Neural-network predictions for possibly hypothetical materials:

Q: What does ML-DFT-HSE06 give for Na₃LaBi₂Se₆ [C2/m, No. 12]?
A: The estimated band gap Eg is 2.5 eV.

Task: estimate the ML-DFT-HSE06 result for Cu2CdSiS4 [Pc].
Answer: estimated band gap Eg 2.5 eV

Q: What does ML-GW (G₀W₀@r²SCAN) give for Li₃Cd₆Ga₃Sn₄O₁₉ [Cmce, No. 64]?
A: The estimated band gap Eg is 2.0 eV.

Task: estimate the ML-DFT-HSE06 result for W₂O₄(PO₄) [P2/m, No. 10].
Answer: estimated band gap Eg 0.1 eV